These notes report only estimates from a machine-learned model of what the named methods would give, not calculations or measurements. Some random noise has been added.

The entry for the Pd_i defect immediately neighbouring Cd substituting for Be in BeO (P63mc) records the estimated HSE06 pair binding energy (energy of the isolated neutral defects minus that of the neutral pair) as 1.2 eV.
Note that the estimated HSE06 pair dissociation energy (energy needed to split the neutral pair into isolated neutral defects) for an extra Zr atom between lattice sites and a substitutional Ti atom in adjacent positions in the silicon lattice is about 1.6 eV.
System: the W(110)/Ti5Si3(10-10) (Mn5Si3 structure) stack with 10.6 Mn atoms per square nanometre between the layers (remark: this method has passed no lab check, and failed one on pairs that react); functional: estimated r2SCAN+rVV10; relaxed work of separation: 4.99 J/m2.
The estimated r2SCAN relaxed separation work for the Ca(111)/N-ended Ta2N(11-21) (ε-Fe2N structure) boundary decorated with a sheet density of 9.8e14 F atoms per cm² (remark: not checked against measurements) is 1.5 J/m².
